Learned estimates of DFT results for materials that may not exist:

## Al3Sc(111) on CdF2(110)
ML-r2SCAN+rVV10 results
remark: this method failed a lab check
work of separation: 1.51 J/m2